Task: estimate the ML-r²SCAN with HSE06 band edges result for a Si-on-As substitution in Na3AsO3S (P21/m, no. 11) (in the growth environment that most promotes this defect) (remark: further charges may be stable).
Answer: defect formation enthalpy with the Fermi energy at midgap 1.02 eV

Task: estimate the ML-DFT-r2SCAN result for the NbCo4Au (110) surface (F-43m, no. 216).
Answer: surface energy σ 2.36 J m⁻²